Values estimated by a neural network for real and hypothetical materials (not first-principles results)

Crystal  Functional  Remark  Electron barrier from the first layer into the second [eV]
AgNbO3–Ba0.5Sr0.5TiO3 heterointerface, strained to LSAT (001)  an ML model of a dielectric-dependent hybrid + SOC  this method failed a lab check  0.6
CaSnO3–NaTaO3 heterointerface, strained to SrTiO3 (001)  an ML model of a dielectric-dependent hybrid + SOC  this method failed a lab check  -0.4
LaIn0.5Y0.5O3–CaHfO3 heterointerface, strained to Ba0.5Ca0.5TiO3 (001)  an ML model of a dielectric-dependent hybrid + SOC  this method failed a lab check  -0.1
Ba0.5Ca0.5HfO3–K0.5Na0.5Ta0.25Nb0.75O3 heterointerface, strained to Y0.5Bi0.5Al0.25Sc0.75O3 (001)  an ML model of a dielectric-dependent hybrid + SOC  this method failed a lab check  -2.5